These calculated values have been blurred a little, so none is exact.

Next is Mg on Zn's site next to N on O's site in InGaZnO4 (P2/m, an ordered alloy), where approximate DFT-HSE06 puts the metastable transition level below conduction band (+2/+1) at about 1.91 eV.
Going by approximate DFT-HSE06, the migration barrier (within the (0 0 1) plane) for migration of the Ge<sub>Al</sub>–V<sub>Al</sub> pair in corundum alumina (R-3c, q=-2) should be about 2.7 eV.
Question: For a film of Ca<sub>2</sub>ZnN<sub>2</sub>(001) on BaHfN<sub>2</sub>(001), what is the conduction offset (film less substrate) in approximate r2SCAN+rVV10 with HSE06 band edges? Answer: -0.18 eV.
In approximate PBE0, the transition level above valence band (-1/-3) associated with Al on Si's site next to interstitial O in β-Si3N4 (P63/m) (remark: the host may rearrange around Al_Si–O_i(-3)) is 3.51 eV.
